Estimates from a network trained on simulations for known or invented materials

[ML-r2SCAN with HSE06's shift] amorphous Si86Sc7N7 oxide (remark: a learned potential made the glass; this method failed a lab check): predicted Tauc gap = 6.41 eV
[ML-r2SCAN with HSE06's shift] amorphous Si75Zr25 oxynitride with 50% N (remark: a learned potential made the glass; this method failed a lab check): predicted Tauc gap = 3.74 eV